interface of SiSn (3.125% Sn) with GaPSb (31.25% Sb), coherently strained to (110)-oriented GaAs by ML-HSE06 with spin–orbit coupling (remark: this method failed a lab check) => conduction band offset (second layer relative to the first layer) 0.66 eV
In1 Pd2 Pt6 in Immm, no. 71 by ML-DFT-r2SCAN => estimated energy band gap 0.00 eV
interface of AlAsP (18.75% P) with Al₀.₆₂₅Ga₀.₃₇₅As₀.₀₆₂₅P₀.₉₃₇₅, coherently strained to (001)-oriented GaP by ML-HSE06 with spin–orbit coupling (remark: this method failed a lab check) => conduction band offset (second layer relative to the first layer) 0.16 eV
SmHfZr4SiNbO16 in P1 by ML-DFT-r2SCAN => mean κ_lat at room temperature with no phonon–isotope scattering (r2SCAN phonon BTE) 1.94 W m⁻¹ K⁻¹
glassy Fe₅₀Si₁₈B₃₂ by ML-DFT-r2SCAN (remark: a learned potential made the glass) => ρ 6.30 g cm⁻³
HfN(100) (Fm-3m)/Ga₄GeO₈(001) (C2/m) Schottky contact, fit 2 by ML-r2SCAN+rVV10 with HSE06 band edges (remark: this method failed a lab check) => electron barrier height 0.25 eV
O4 Rb1 Te2 Ti5 in P4/mmm, no. 123 by ML-DFT-r2SCAN => estimated energy band gap 0.00 eV
Ba3 Ca1 Sn3 in C2/m, no. 12 by ML-DFT-r2SCAN => modulus of rigidity (G) 18.2 GPa
Cd3 Ni1 Sn8 Te12 in P1, no. 1 by ML-r2SCAN+rVV10 => bulk modulus 34.1 GPa
SrHfO3/KNbO3 on CaZr0.5Ge0.5O3(001) by an ML model of a dielectric-dependent hybrid with spin–orbit coupling (remark: this method failed a lab check) => conduction band offset (second layer relative to the first layer) -3.02 eV
interface of β-AlGaO₃ with β-Ga₂O₃, coherently strained to (−201)-oriented β-Al₀.₇₅In₀.₂₅GaO₃ by an ML model of a dielectric-dependent hybrid with spin–orbit coupling (remark: this method failed a lab check) => conduction band offset (second layer relative to the first layer) -0.82 eV
BiMo on amorphous HfO2 by ML-DFT-r2SCAN (remark: a learned potential made the glass) => ideal work of separation with unrelaxed surfaces 0.22 J/m²
K1 N11 Ti3 Zn4 Zr1 in Cm, no. 8 by ML-DFT-r2SCAN (remark: without LO-TO splitting) => top zone-centre optical mode 1301 cm^-1
Ni12 Pd3 Sb6 Si5 Sn2 Sr3 in R3m, no. 160 by ML-DFT-r2SCAN => bulk modulus 100 GPa
Co6As2S in P-62m by ML-r2SCAN+rVV10 => bulk modulus 185 GPa
I4/mcm Fe2B(101) on F-43m AlSb(110) by ML-r2SCAN+rVV10 with HSE06 band edges (remark: this method failed a lab check) => electron barrier height 0.95 eV